ML-r2SCAN+rVV10 predicts that non-crystalline P (ρ = 2.834 g/cm³) (remark: a learned potential made the glass) has an energy of formation of 0.28 eV/atom.
ML-HSE06 + spin-orbit coupling predicts that Al0.1875Ga0.8125As0.75P0.25/AlP, pseudomorphic on InP(001) (remark: this method failed a lab check) has an electron barrier from Al0.1875Ga0.8125As0.75P0.25 into AlP of -0.24 eV.
ML-DFT (LDA) predicts that Hf3CuZn3 (I4mm) has a K0 of 136 GPa.
ML-DFT (r2SCAN) gives Hf4SiN3 (P63/mmc) (remark: without LO-TO splitting) a highest-frequency Γ mode without LO–TO splitting of 549 cm-1.
ML-DFT (r2SCAN) predicts that the (331) face of Mn3Al (Fm-3m) has a work function of 4.19 eV.
ML-r2SCAN+rVV10 predicts that monolayer h-BN on Ag(100) has an energy per unit area to separate the interface into unrelaxed slabs of 0.39 J/m^2.
ML-DFT (r2SCAN) predicts that Mg4Ag5 (Immm) has a K0 of 72 GPa.
ML-HSE06 + spin-orbit coupling predicts that In0.5Al0.5As/InP, pseudomorphic on InAs(110) (remark: this method failed a lab check) has a hole barrier from In0.5Al0.5As into InP of 0.16 eV.
ML-DFT (r2SCAN) predicts that the (331) face of Sc6V21C26 (Fm-3m) has a *OH adsorption energy ΔE from r2SCAN of -1.76 eV.
an ML model of a dielectric-dependent hybrid + spin-orbit coupling gives β-AlYO3/β-Al0.75In0.25GaO3, pseudomorphic on β-Ga2O3(001) (remark: this method failed a lab check) an electron barrier from β-AlYO3 into β-Al0.75In0.25GaO3 of -1.60 eV.
ML-r2SCAN, quasi-harmonic to first order gives Ti5Sn2C3 (R-3m) a mean linear thermal expansion coefficient at 300 K from r2SCAN of 7.7 ppm/K.
ML-hybrid DFT (HSE06) gives Ba2MgB3Ti3O9N3 (R3) (remark: without LO-TO splitting) a highest-frequency Γ mode without LO–TO splitting of 1331 cm-1.
ML-r2SCAN+rVV10 predicts that NaZn2AlS4 (I-42m) has a modulus of rigidity of 22.0 GPa.
ML-DFT (r2SCAN) gives Na2P2H2INO4 (P-1) an electron effective mass m* of 0.56 m0.
ML-DFT (r2SCAN) gives Zr6TiWN6O8 (P-1) an E_form of -2.61 eV/atom.
ML-DFT (r2SCAN) predicts that the (100) face of Y3N2 (C2/m) has an E_surf of 1.09 J/m^2.
ML-r2SCAN+rVV10 predicts that Y (0001)/SrMoO4 (001) (remark: this method failed a lab check) has an ideal work of separation (W_sep) of 2.30 J/m^2.
ML-DFT (r2SCAN) gives Sr2Au3AlSn4 (P-4m2) (remark: without LO-TO splitting) a highest-frequency Γ mode without LO–TO splitting of 214 cm-1.
ML-DFT (r2SCAN) gives BeCu/GaP (110) an interfacial energy of 1.28 J/m^2.
an ML model of a dielectric-dependent hybrid + spin-orbit coupling gives β-Al0.75In0.25GaO3/β-Al0.5In0.25Ga1.25O3 on β-AlGaO3(010) (remark: this method failed a lab check) a hole barrier from β-Al0.75In0.25GaO3 into β-Al0.5In0.25Ga1.25O3 of -0.08 eV.
ML-r2SCAN with HSE06 band edges gives Cl on O's site in InPO4 (Cmcm) (remark: further charges may be stable) a (+/0) defect level above the top of the valence band of 3.95 eV.
ML-DFT (r2SCAN) predicts that the (100) surface of Nb6Ga2NiSn5Pt3 (C2/c) has an E_surf of 1.75 J/m^2.
ML-DFT (r2SCAN) gives KIn3GeSb2 (Pnnm) (temperature: 300) an isotropic average of the lattice thermal conductivity tensor at 300 K without isotopic disorder (phonon Boltzmann equation, r2SCAN meta-GGA) of 1.62 W/(m·K).
ML-r2SCAN+rVV10 gives monolayer SnS2 on As(0001) an energy per unit area to separate the interface into unrelaxed slabs of 0.30 J/m^2.